A fitted model's guesses for real and hypothetical materials (not calculations)

ML-r²SCAN gives amorphous SiO2/HfO2 with an oxide layer of 50% In and 50% Ti (remark: a learned potential made the glass; this method failed a lab check; the HfO2 is largely crystalline) a threshold-voltage change (ΔV_TH) of -0.092 V.
ML-r2SCAN+U gives manganese(II) metasilicate clinopyroxene an average linear thermal expansivity at room temperature of 9.2 ppm/K.
ML-r²SCAN gives an amorphous SiO2/HfO2 gate stack with 3.6×10¹⁴ cations/cm² in its 50% Ce–50% Yb oxide dipole layer (remark: a learned potential made the glass; this method failed a lab check; the HfO2 is largely crystalline) a threshold-voltage change (ΔV_TH) of -0.345 V.
ML-r2SCAN+rVV10 gives trigonal La2SbF3 in P-3m1, no. 164 a predicted bandgap energy of 1.03 eV.